Surrogate-model predictions

When orthorhombic PtO2 (110) on a monoclinic Ga2Se3 (010) substrate is calculated with surrogate r2SCAN+rVV10, the work of separation is 1.29 J/m². We ran surrogate r2SCAN+rVV10 on P63mc PbI2(0001) on Pm-3m CsPbCl3(100) and found that its work of separation is 0.22 J/m². When Fm-3m ErAs(100) on P4/nmm BiOI(001) is calculated with surrogate r2SCAN+rVV10 (remark: this method failed a lab check: work of separation), the work of separation is 0.49 J/m². When cubic TaN (100) on a trigonal BaMg2As2 (0001) substrate is calculated with surrogate r2SCAN+rVV10 (remark: this method failed a lab check: work of separation), the work of separation is 0.92 J/m². We ran surrogate r2SCAN+rVV10 on tetragonal CrO2 (101) on a hexagonal InN (11-20) substrate (remark: this method failed a lab check: work of separation) and found that its work of separation is 1.51 J/m². We ran surrogate r2SCAN+rVV10 on trigonal Ta2C (01-11) on a fcc Rh (111) substrate and found that its work of separation is 4.99 J/m². We ran surrogate r2SCAN+rVV10 on trigonal Ta2C (10-10) on a tetragonal Ga2Te5 (121) substrate (remark: this method failed a lab check: work of separation) and found that its work of separation is 3.34 J/m². We ran surrogate r2SCAN+rVV10 on cubic TiW (100) [bcc (100)] on a trigonal Ag2F (10-10) substrate and found that its work of separation is 3.45 J/m².